Task: estimate the ML-DFT-r2SCAN result for MgCu2AgBiSe4 in P-1.
Answer: total (electronic + ionic) dielectric constant 22